Estimates, from a fitted model

Slide 4: Co0.7Ni0.3PS at a glance
ML-estimated band gap: 0.36 eV

Slide 4: SnFeBO4 at a glance
ML-estimated band gap: 2.10 eV

Slide 4: La2Fe2O5 at a glance
ML-estimated band gap: 1.71 eV

Slide 4: K0.25Cs0.75F at a glance
ML-estimated band gap: 9.12 eV

Slide 4: rhombohedral Zn1.92Cu0.08GeO4 (R-3) at a glance
ML-estimated band gap: 4.23 eV

Slide 4: N0.98Ge0.02 at a glance
ML-estimated band gap: 5.40 eV

Slide 4: K2NiTe2 at a glance
ML-estimated band gap: 0.60 eV

Slide 4: Cu0.96Tl0.04FeSe2 at a glance
ML-estimated band gap: 0.14 eV

Slide 4: Nb4GaO8 at a glance
ML-estimated band gap: 0.27 eV

Slide 4: Mn0.04BiCu0.96PO5 at a glance
ML-estimated band gap: 2.44 eV

Slide 4: ordered Na1.5Li0.5IrO3 at a glance
ML-estimated band gap: 0.36 eV

Slide 4: Sr3Gd2P4O16 at a glance
ML-estimated band gap: 6.32 eV